formula, space group, system, functional, remark, result
SrIrInGa, Pc, -, ML-DFT-r2SCAN, -, G 29.0 GPa
K2LiLa2YSe6, Pna21, -, ML-DD-RSH-CAM, -, estimated energy band gap 3.28 eV
Ti4Mo3Pt (02-21), R-3m, -, ML-DFT-r2SCAN, -, work function φ 3.80 eV
V2Si (001), I4/mcm, -, ML-DFT-r2SCAN, -, surface energy γ 2.70 J m-2
"(Zr,U)O_x-inserted amorphous SiO2/HfO2 (inserted cations: 75% Zr, 25% U)", -, -, ML-DFT-r2SCAN, a learned potential made the glass; this method failed a lab check; the HfO2 is largely crystalline, V_th shift -0.145 V
Ga2AsSb covered by amorphous Tb0.9Mg0.1O1.45, -, -, ML-r²SCAN with hybrid band edges, a learned potential made the glass; this method failed a lab check; 4f levels left out, "conduction band offset (CBO, Tb0.9Mg0.1O1.45 relative to Ga2AsSb) 2.18 eV"
Mo3Ge (100), P42/n, -, ML-DFT-r2SCAN, -, surface energy γ 2.33 J m-2
In0.625Ga0.375As0.8125P0.1875/In0.375Ga0.625As0.5625Sb0.4375 interface on InP(001), -, -, ML-HSE06+SOC, this method failed a lab check, ΔE_c (In0.375Ga0.625As0.5625Sb0.4375 relative to In0.625Ga0.375As0.8125P0.1875) 0.24 eV
K2Ga2As2O7, P-3m1, -, ML-DFT-r2SCAN, -, electron effective mass m* 0.99 m₀
(NH4)2Mn2P6O18·8H2O, P-1, -, ML-r²SCAN+rVV10, -, formation energy per atom -1.56 eV per atom
MgCa2O3 (100), Pmmn, -, ML-r²SCAN+rVV10, -, E_vac − E_VBM 4.45 eV
Ag2GaAlSe4, I-4, -, ML-r²SCAN+rVV10, -, electron effective mass m* 0.146 m₀
Ga2O3, R-3c, "Ga_i, Δμ at the growth limit of lowest defect ΔH_f", ML-r²SCAN with HSE06 band edges, further charges may be stable, formation energy for E_F in the middle of the band gap 0.41 eV
Bi-II, -, dilute-limit Au incorporation, ML-r²SCAN+rVV10, -, heat of solution ΔH_sol from the pure element 0.47 eV
Hf3Rh5 contact to aluminum antimonide (001), -, -, ML-DFT-r2SCAN, -, energy per unit interface area 0.58 J m-2
AgBGeSe4, I-4, "neutral V_Se, selenium-rich environment", ML-DFT-r2SCAN, -, ΔE_f 1.78 eV
Ga2SnO3 (001), Pm, -, ML-DFT-r2SCAN, -, work function φ 4.15 eV
monolayer arsenene on Cu(111), -, -, ML-r²SCAN+rVV10 with HSE06 band edges, this method failed a lab check, Schottky barrier height for electrons 0.65 eV
Cu3AgP8, P21, -, ML-DFT-HSE06, -, high-frequency dielectric constant 12.0
La3Mg11AlPd2, P-1, -, ML-DFT-r2SCAN, -, bulk modulus B_0 45.7 GPa
ZnGaSbSe, R3m, -, ML-r²SCAN+rVV10, -, "Tr(κ_L)/3 of the isotopically pure material at 300 K (BTE, r2SCAN functional) 12.2 W/m·K"
a-Mg22Te46S32, -, -, ML-r²SCAN+rVV10, a learned potential made the glass, energy of formation -0.45 eV per atom
La6SO12, R-3, -, ML-DFT-r2SCAN, -, high-frequency dielectric constant 4.10
Hf3Fe2Co8Ir4, P-42m, -, ML-DFT-r2SCAN, without LO-TO splitting, maximum zone-center phonon frequency (no LO-TO splitting) 290 cm-1
BaCaSbF (110), P4/nmm, from the bulk band edges, ML-r²SCAN+rVV10, -, E_vac − E_VBM 3.34 eV
Gd2TiO5, P21/c, -, ML-DFT-r2SCAN, -, bulk modulus B_0 114 GPa
Sc2CoGe, P21/m, -, ML-DFT-r2SCAN, -, estimated energy band gap 0.00 eV
ErPt3 contact to aluminum nitride (000-1), -, -, ML-DFT-r2SCAN, -, energy per unit interface area 1.69 J m-2
Mg3BeTe4, P63mc, Te_i, ML-DFT-HSE06, further charges may be stable, (+/0) thermodynamic transition level above the valence band edge 0.45 eV
"film of barium hexafluorogermanate (01-12) [R-3m] on tin dioxide (110) [P42/mnm], fit 2", -, -, ML-r²SCAN+rVV10 with HSE06 band edges, -, ΔE_v (BaGeF6 relative to SnO2) -2.56 eV
InHf2O4N, Cmcm, -, ML-DFT-r2SCAN, -, electron effective mass m* 0.48 m₀
GdRhO3, Pnma, -, ML-r²SCAN+U, -, bulk modulus B_0 203 GPa